Estimates, from a fitted model

For each compound: ML-estimated atomic volume [Å³ per atom]; ML-estimated hardness H [GPa]; ML-estimated total thermal conductivity [W/(m K)]; ML-estimated coefficient of linear thermal expansion [10⁻⁶/K]; ML-estimated Debye temperature Θ_D [kelvins]
Rb₃CoO₈ (I4̄2m, no. 121) = 17.01 2.17 1.25 30.9 228
K₂CsGaP₂ = 31.4 1.93 1.01 26.6 200
Al₄Ge₆C₃ = 15.60 5.9 17.9 8.8 455
La₂MgSn = 31.3 2.06 2.96 12.4 200
Sr₅P₃ = 30.5 2.52 1.74 17.3 261
Ag₂PdF₆ = 14.19 1.54 1.15 22.1 193
ZrTi₂Sn₄ = 20.9 4.39 8.3 12.6 306
K2FeAgC6N6 = 17.03 1.86 1.58 17.0 277
KCu₃Se₂O₉F = 13.35 3.97 1.71 14.2 331
W₂Au₂O₇ = 13.83 4.71 2.38 11.2 228
Hf₃Au₈ = 17.69 3.02 27.0 11.2 223
KHoCs₂Se₂O₉ = 18.22 2.18 1.16 25.5 258
Ba₃Cu(CN)₃ = 20.7 3.57 1.90 14.0 222
Co₄F₁₁ = 12.16 3.40 4.17 21.1 361
LaYGeSe4 = 25.5 2.30 0.72 13.7 238
Na0.8Li1.2PdN2Cl2O4 = 15.86 0.96 1.62 31.1 233
KAgAs2O6 = 14.73 3.00 1.66 14.5 319
CsLa₂Br₇ = 34.4 0.69 0.50 30.3 149
SrMg (Pm3̄m, no. 221) = 37.0 0.83 33.2 21.2 230
MgHIO₄ = 12.67 3.29 1.37 21.4 328
C₁₀H₂Br₄F₃NO₂ = 15.01 1.73 1.44 30.9 176
Ce₄Mg₇Si₆ = 22.3 4.96 2.46 13.7 358
LiCdBr₃ = 26.3 0.460 0.74 29.9 163
La3FeWS3O6 = 15.87 5.2 1.98 9.3 327
Ba(Mo3Se4)2 (R-3) = 21.9 3.41 1.42 14.8 225
SrPd2C2O6F2 = 13.56 4.34 2.43 13.8 295
Na6F7 = 12.60 0.69 22.5 32.9 466
Sm₂Ni₂In = 21.2 4.15 17.1 14.2 248
Sr₅Gd₈Ni₄O₂₁ = 13.59 7.0 2.23 11.9 367
AsBaFO₂ = 17.34 2.49 1.64 18.4 256
Na₃Si(NO₃)F₆ = 12.49 0.88 1.14 28.4 342
Na4ZnC6S6N6 = 19.44 1.32 1.46 25.1 222